| crystal | space group | functional | remark | result |
|---|---|---|---|---|
| Ag5AlS4 | Pc | ML-r2SCAN+rVV10 | - | predicted band-gap energy 0.89 eV |
| PbZr0.5Hf0.5O3/NaNb0.75Sb0.25O3 on BiAl0.25Sc0.75O3(001) | - | an ML model of a dielectric-dependent hybrid + spin-orbit coupling | this method failed a lab check | VBM of PbZr₀.₅Hf₀.₅O₃ relative to NaNb₀.₇₅Sb₀.₂₅O₃ 1.07 eV |